Values estimated by a neural network for materials that may not exist

Calculations on ThFr2F6 [P-62m, hexagonal] with ML-r2SCAN yield a calculated density of 7.12 g/cm^3.
Calculations on V3Hf2As3O18 [P21, monoclinic] with ML-PBEsol yield a calculated density of 4.73 g/cm^3.
With ML-r2SCAN, we obtain for Zr4NbNa2O11 [I4/m, tetragonal] a calculated density of 5.08 g/cm^3.
Calculations on Au3CuIn4Tl6Li6Se20 [C2, monoclinic] with ML-r2SCAN yield a calculated density of 6.18 g/cm^3.